Estimates, from a fitted model

Columns: ML-estimated atomic volume Ω [Å³]; ML-estimated θ_D [kelvin]; ML-estimated thermal conductivity [W/(m K)]; ML-estimated modulus of compression [GPa]; ML-estimated heat of formation [eV/atom]
Cs2As0.94P0.06H5O6 | 14.7, 211, 0.76, 20.0, -1.44
GaRbO2 | 16.4, 342, 4.24, 74, -2.14
Ru2SrSi2 | 18.1, 338, 23.8, 87, -0.70
YNaSe2O8 | 12.8, 391, 2.82, 80, -1.77
Sc2IrC2 | 13.1, 401, 18.0, 178, -0.67
VRb2NaO4 | 17.7, 280, 1.11, 37.5, -2.34
LiTl2I3 | 36, 108, 0.279, 16.1, -0.86
Nd2B5H9C4O15 | 10.3, 401, 2.42, 41.5, -1.90